Compound, Method, Remark, Formation energy relative to the pure elements [eV per atom]
amorphous Si67La33 oxynitride with 10% N, ML-r2SCAN+rVV10, a learned potential made the glass, -3.1
amorphous Ga14Sb11Te53S22, ML-r2SCAN+rVV10, a learned potential made the glass, -0.2
amorphous In91Mg9 oxide, ML-r2SCAN+rVV10, a learned potential made the glass, -1.9
Al18B10Co40Fe32 amorphous alloy, ML-DFT-r2SCAN, a learned potential made the glass, -0.1
a-Ge18Sb30Te52, ML-r2SCAN+rVV10, a learned potential made the glass, 0.0
amorphous S78Te22, ML-r2SCAN+rVV10, a learned potential made the glass, 0.1
amorphous Ni72Si28 oxide, ML-r2SCAN+rVV10, a learned potential made the glass, -2.1
a-Co49N12Ta39, ML-DFT-r2SCAN, a learned potential made the glass, -0.2
a-Ge38Nb31S13Sn18, ML-r2SCAN+rVV10, a learned potential made the glass, -0.1
"a-Si–H (43 at.% Si and 57 at.% H, ρ = 1.683 g/cm³)", ML-r2SCAN+rVV10, a learned potential made the glass, 0.1
amorphous Fe71W13B16, ML-DFT-r2SCAN, a learned potential made the glass, 0.1
amorphous Ca65B23Si12, ML-DFT-r2SCAN, a learned potential made the glass, -0.1
a-Hf0.62Ge0.26La0.07Zr0.05O1.965, ML-r2SCAN+rVV10, a learned potential made the glass, -3.2
a-Sr14.9Si13.8Ti5.7Hf3.8O61.7, ML-r2SCAN+rVV10, a learned potential made the glass, -3.3
a-Si0.67Al0.14Bi0.11Li0.08O1.755, ML-r2SCAN+rVV10, a learned potential made the glass, -2.8
a-S56Si44, ML-r2SCAN+rVV10, a learned potential made the glass, -0.5
a-Hf0.51Zr0.33Ba0.16O1.84, ML-r2SCAN+rVV10, a learned potential made the glass, -3.7
a-Ge12In11Se77, ML-r2SCAN+rVV10, a learned potential made the glass, -0.2
a-Zr0.34Mg0.26B0.21Hf0.19O1.635, ML-r2SCAN+rVV10, a learned potential made the glass, -3.3
a-Si0.41Al0.35B0.24OxNy (N/(N+O) = 0.6), ML-r2SCAN+rVV10, a learned potential made the glass, -1.8
a-Mg0.67Ge0.21Sr0.12O1.21, ML-r2SCAN+rVV10, a learned potential made the glass, -2.7
a-Al0.5Sr0.24Ba0.15Ca0.11OxNy (N/(N+O) = 0.29), ML-r2SCAN+rVV10, a learned potential made the glass, -2.6
a-Sn0.68Hf0.32O2, ML-r2SCAN+rVV10, a learned potential made the glass, -2.4
Cu48Nb22Si30 amorphous alloy, ML-DFT-r2SCAN, a learned potential made the glass, -0.1
Fe55P18Si20Zr7 amorphous alloy, ML-DFT-r2SCAN, a learned potential made the glass, -0.2
a-Mg22Se45Si33, ML-r2SCAN+rVV10, a learned potential made the glass, -0.7
a-In0.5Al0.28Sn0.22O1.61, ML-r2SCAN+rVV10, a learned potential made the glass, -2.2
a-Si0.67B0.21Ge0.12O1.895, ML-r2SCAN+rVV10, a learned potential made the glass, -2.7
a-As12In18Te70, ML-r2SCAN+rVV10, a learned potential made the glass, -0.1
"a-B–C–H (38 at.% B, 54 at.% C and 8 at.% H, ρ = 2.531 g/cm³)", ML-r2SCAN+rVV10, a learned potential made the glass, 0.4
amorphous B62La38 oxide, ML-r2SCAN+rVV10, a learned potential made the glass, -3.1
amorphous Hf48Ta42Zr10 oxide, ML-r2SCAN+rVV10, a learned potential made the glass, -3.4